Properties predicted by machine learning for materials that may not exist (not first-principles results):

Ni$_3$Hf in contact with amorphous HfO$_2$, interfacial oxygen 2 nm⁻²
functional: ML-DFT-r2SCAN
remark: a learned potential made the glass
unrelaxed work of separation: 3.47 J/m²

CoSb in contact with amorphous HfO$_2$, interfacial oxygen 4.5 nm⁻²
functional: ML-DFT-r2SCAN
remark: a learned potential made the glass
unrelaxed work of separation: 1.79 J/m²

crystalline Mo3NbN4 on amorphous HfO2
functional: ML-DFT-r2SCAN
remark: a learned potential made the glass
unrelaxed work of separation: 2.17 J/m²

crystalline Zr$_3$PtN$_4$ in contact with amorphous ZrO$_2$
functional: ML-DFT-r2SCAN
remark: a learned potential made the glass
unrelaxed work of separation: 2.64 J/m²

crystalline Ag$_3$Ti in contact with amorphous HfO$_2$, interfacial oxygen 7 nm⁻²
functional: ML-DFT-r2SCAN
remark: a learned potential made the glass
unrelaxed work of separation: 3.96 J/m²

Mg$_3$Sn in contact with amorphous HfSiO$_4$
functional: ML-DFT-r2SCAN
remark: a learned potential made the glass
unrelaxed work of separation: 1.38 J/m²

largely disordered MoSr in contact with amorphous ZrO$_2$
functional: ML-DFT-r2SCAN
remark: a learned potential made the glass
unrelaxed work of separation: 3.49 J/m²

crystalline Al$_3$V in contact with amorphous Al$_2$O$_3$
functional: ML-DFT-r2SCAN
remark: a learned potential made the glass
unrelaxed work of separation: 1.54 J/m²

CdNi in contact with amorphous HfO$_2$, interfacial oxygen 7 nm⁻²
functional: ML-DFT-r2SCAN
remark: a learned potential made the glass
unrelaxed work of separation: 2.85 J/m²

Pd$_3$La in contact with amorphous ZrO$_2$
functional: ML-DFT-r2SCAN
remark: a learned potential made the glass
unrelaxed work of separation: 2.36 J/m²

crystalline Ag$_3$Nb in contact with amorphous Al$_2$O$_3$, interfacial oxygen 7 nm⁻²
functional: ML-DFT-r2SCAN
remark: a learned potential made the glass
unrelaxed work of separation: 2.80 J/m²

crystalline ZnC in contact with amorphous HfSiO$_4$, interfacial oxygen 7 nm⁻²
functional: ML-DFT-r2SCAN
remark: a learned potential made the glass
unrelaxed work of separation: 1.94 J/m²

Ta$_3$Sn in contact with amorphous Al$_2$O$_3$
functional: ML-DFT-r2SCAN
remark: a learned potential made the glass
unrelaxed work of separation: 0.96 J/m²

ScRu in contact with amorphous Al$_2$O$_3$
functional: ML-DFT-r2SCAN
remark: a learned potential made the glass
unrelaxed work of separation: 3.37 J/m²

Ti3Mo on amorphous Al2O3
functional: ML-DFT-r2SCAN
remark: a learned potential made the glass
unrelaxed work of separation: 3.70 J/m²

IrZr in contact with amorphous HfSiO$_4$
functional: ML-DFT-r2SCAN
remark: a learned potential made the glass
unrelaxed work of separation: 2.25 J/m²